A fitted model's guesses for real and hypothetical materials (not calculations).

With ML-DFT-r2SCAN, we obtain for O$_{2}$Sn$_{2}$SbP$_{3}$ (P222$_{1}$, No. 17) a B$_{0}$ of 27.0 GPa.